These calculated values have been blurred a little, so none is exact.

For the binding energy (positive if they attract) (Sb_Ge(+1) + H_i(+1) → Sb_Ge–H_i(+2)) of the complex formed by the H interstitial and a substitutional Sb impurity at the Ge site in rutile GeO₂, approximate hybrid DFT (HSE06) yields about -0.69 eV.
Method: approximate DFT (r2SCAN); property: binding energy (positive if they attract) (Mg_Zn(0) + v_Zn(-2) → Mg_Zn–v_Zn(-2)); structure: Mg on Zn's site next to a vacancy of Zn in InGaZnO4 (P2/m, an ordered alloy); value: 0.40 eV.
Turning to C on N's site next to Si on B's site in BN (F-43m), the approximate hybrid DFT (HSE06) binding energy (positive if they attract) (Fermi level at the valence band's top) amounts to -0.02 eV.
Property: binding energy (positive if they attract) (B_N(-2) + O_N(+1) → B_N–O_N(-1)); system: the complex formed by a substitutional O impurity at the N site and a B antisite on the N site in h-BN (P6₃/mmc); approximate PBE0 value: about 1.95 eV.
